Surrogate-model predictions

Calculations on a Sn atom occupying a Hf site beside substitutional Lu on the Hf sublattice in monoclinic HfO2 (P21/c) with ML-HSE06 (remark: shallow levels aren't counted) yield a transition level above valence band (-1/-3) of 4.73 eV.

With surrogate HSE06, we obtain for Mg on Ge's site next to Zn on Ge's site in rutile GeO2 (P42/mnm) (remark: shallow levels aren't counted) a thermodynamic -1/-2 level above the valence band of 1.36 eV.

With ML-predicted HSE06, we obtain for the Se_As-V_Ga complex in zinc-blende GaAs (remark: shallow levels aren't counted) a ε(-1/-2) − E_V of 0.45 eV.

Calculations on one Cu atom in an interstitial position and Ge on the Al sublattice on neighbouring sites in α-Al2O3 with surrogate HSE06 (remark: shallow levels aren't counted) yield a 0/-2 thermodynamic level (from VBM) of 7.07 eV.

Calculations on a complex of Se in place of one Si atom and a F interstitial in silicon with estimated HSE06 (remark: shallow levels aren't counted) yield a E(+1/0) − E_VBM of 1.11 eV.

With ML-predicted HSE06, we obtain for yttrium in place of one boron atom beside lanthanum on the boron site in BN (F-43m) (remark: shallow levels aren't counted) a +2/+1 level, VBM-referenced of 0.42 eV.

Calculations on C on O's site next to Ge on Sc's site in bixbyite Sc2O3 with ML-predicted HSE06 (remark: shallow levels aren't counted) yield a E(+7/+5) − E_VBM of 1.43 eV.

With ML-HSE06, we obtain for Ga substituting for Si as a nearest neighbour of N at an interstitial site in 4H-SiC (remark: shallow levels aren't counted) a E(0/-1) − E_VBM of 1.75 eV.

With estimated HSE06, we obtain for a N interstitial beside a H atom at an interstitial site in InGaZnO4 (P2/m) (an ordered alloy) (remark: shallow levels aren't counted) a +2/+1 thermodynamic level (from VBM) of 1.27 eV.

Calculations on the S_P substitutional defect in the first coordination shell of a single Cu interstitial in zinc-blende InP (F-43m) with surrogate HSE06 (remark: shallow levels aren't counted) yield a position of the +2/0 level above the VBM of 1.31 eV.

Calculations on the 1NN complex of a single Ti atom replacing W with Sn at a site normally held by W in 2H-WSe2 with ML-estimated HSE06 (remark: shallow levels aren't counted) yield a -2/-3 level relative to the VBM of 1.25 eV.

Calculations on one Sb atom in place of a host Sn atom adjacent to Ge on the Sn sublattice in cassiterite (SnO2) with ML-HSE06 (remark: shallow levels aren't counted) yield a position of the +2/+1 level above the VBM of 0 eV.

With estimated HSE06, we obtain for an extra, interstitial Fe atom beside Cu replacing an In atom in bixbyite In2O3 (remark: shallow levels aren't counted) a E(+2/+1) − E_VBM of 0.62 eV.

With surrogate HSE06, we obtain for Li at an interstitial site in the first coordination shell of S on the C sublattice in diamond (remark: shallow levels aren't counted) a +2/+1 thermodynamic level (from VBM) of 1.62 eV.

With estimated HSE06, we obtain for a vanadium interstitial complexed with a Si monovacancy in α-quartz SiO2 (P3_221) (remark: shallow levels aren't counted) a transition level above valence band (-1/-2) of 5.24 eV.

Calculations on the Br_O-P_Hf complex in Hf0.5Zr0.5O2 in hafnia's polar orthorhombic form, with Hf and Zr in alternate (001) planes with ML-estimated HSE06 (remark: shallow levels aren't counted) yield a 0/-2 level, VBM-referenced of 4.74 eV.

Calculations on Se substituting for O in the first coordination shell of one Br atom in place of a host O atom in hexagonal La2O3 (P-3m1) with surrogate HSE06 (remark: shallow levels aren't counted) yield a position of the +1/-1 level above the VBM of 4.63 eV.

With ML-predicted HSE06, we obtain for a nearest-neighbor pair of substitutional Mn on the Al sublattice and Fe in place of one Al atom in 2H-AlN (remark: shallow levels aren't counted) a transition level above valence band (0/-1) of 2.24 eV.

Calculations on the 1NN complex of the Sn_Si substitutional defect with Cd on the Hf sublattice in HfSiO4 (I41/amd) with surrogate HSE06 (remark: shallow levels aren't counted) yield a transition level above valence band (+1/0) of 0.25 eV.

Calculations on the W-on-Zn substitution directly beside As at a site normally held by Zn in ZnTe (F-43m) with ML-HSE06 (remark: shallow levels aren't counted) yield a ε(0/-1) above the valence band maximum of 1.2 eV.

Calculations on the 1NN complex of F occupying one O site with one Ba atom in place of a host La atom in rhombohedral LaAlO3 (R-3c) with ML-predicted HSE06 (remark: shallow levels aren't counted) yield an energy of the +2/+1 transition above the valence band top of 0.06 eV.

Calculations on the 1NN complex of S at a site normally held by Si with the O_Si substitutional defect in SiGe, ordered as zinc blende (the real alloy is random) with surrogate HSE06 (remark: shallow levels aren't counted) yield a +1/0 thermodynamic level (from VBM) of 0.51 eV.

With ML-estimated HSE06, we obtain for the Ge vacancy in the first coordination shell of Zn substituting for Ge in germanium (remark: shallow levels aren't counted) a transition level above valence band (0/-1) of 0.06 eV.

With estimated HSE06, we obtain for the As_Te-Mn_Cd pair in zinc-blende CdTe (F-43m) (remark: shallow levels aren't counted) a location of ε(0/-1) above the valence band edge of 0.62 eV.